Machine-learning estimates.

Q: What does ML-HSE06 give for interstitial H in YWN3 [C2/c] (remark: further charges may be stable)?
A: The trap level Et − Ev (0/-) is 3.0 eV.

Task: estimate the ML-r2SCAN result for Rb₂UO₂Se₂ [C2/m, No. 12].
Answer: effective mass of electrons 11 m0

Task: estimate the ML-r²SCAN+rVV10 result for amorphous Si13In13As7S67 (remark: a learned potential made the glass).
Answer: formation energy E_f -0.5 eV atom⁻¹

Task: estimate the ML-r²SCAN+rVV10 result for Co(101̄0)/1L-MoSi₂N₄.
Answer: energy per unit area to separate the interface into unrelaxed slabs 0.6 J m⁻²

Task: estimate the ML-r2SCAN result for ScAu6 [P-43m].
Answer: bulk modulus K 141 GPa

Q: What does ML-r2SCAN give for neutral Vac_Te in NaLiBi₂Te₄ [P1̄, No. 2] (in the tellurium-rich limit)?
A: The ΔEf is 1.7 eV.

Q: What does ML-r²SCAN+rVV10 give for a (101̄4)-oriented surface of Hf₂Sc₆TiN₈ [R3̄m, No. 166]?
A: The vacuum work function is 2.3 eV.

Task: estimate the ML-LDA result for Mg2Zr3Cu [P4/nmm].
Answer: shear modulus of elasticity 38 GPa

Q: What does ML-r²SCAN+rVV10 give for glassy Hf-La-Si-O (cation ratio Hf:La:Si = 78:17:5) (remark: a learned potential made the glass)?
A: The density is 8.5 g/cm^3.

Task: estimate the ML-r²SCAN+rVV10 with HSE06 band edges result for NiAl(110) on TiO₂(110) (rutile type).
Answer: electron injection barrier 0.3 eV

Task: estimate the ML-r²SCAN+rVV10 result for Au(001) on lithiophosphate-type Li₃PO₄(110) (remark: this method failed a lab check).
Answer: work of separation 0.5 J m⁻²

Task: estimate the ML-r2SCAN result for a (101̄2)-oriented surface of HfW₇N₁₂ [P3̄1m, No. 162].
Answer: vacuum work function 4.9 eV

Q: What does ML-r2SCAN give for Ti₅Mn₄Al₂Tl₆ [P6̄m2, No. 187]?
A: The estimated energy gap is 0.0 eV.

Task: estimate the ML model of a dielectric-dependent hybrid + spin-orbit coupling result for β-Al0.75In0.25GaO3/β-In0.5Ga1.5O3 on β-Ga2O3(001) (remark: this method failed a lab check).
Answer: conduction band discontinuity ΔEc (positive if higher in the second layer) -0.8 eV

Task: estimate the ML-r2SCAN result for SrAl₂La₂O₇ [R32, No. 155].
Answer: effective mass of electrons 1.1 m0

Task: estimate the ML-r2SCAN result for the (111) surface of ZrTa [Cmmm].
Answer: vacuum work function 4.2 eV